Estimates, from a fitted model

For each compound: ML-estimated electronic permittivity; ML-estimated Debye characteristic temperature [kelvin]; ML-estimated modulus of compression [GPa]
Nd₂ScInMo₂O₁₀ is 4.9 445 154
cadmium calcium telluride (Cd₀.₇₄Ca₀.₂₆Te) is 6.7 150 36.1
iridium chromium oxide (Ir₀.₃Cr₀.₇O₂) is 12 582 254
Y₄Si₂Se₃O₇ [No. 141] is 4.8 391 113
lutetium holmium vanadium oxide (Lu₀.₇₃Ho₀.₂₇VO₄) is 4.0 408 141
cerium copper oxide (CeCuO₃) is 6.8 399 135
Se₀.₄Te₀.₆Cl₃.₁ is 4.3 149 11.3
thulium magnesium sulfide (Tm₂MgS₄) is 4.9 277 73